According to ML-r2SCAN+rVV10, TlAg2RuCl6 (R-3) has an electron effective mass of 6.7 m0.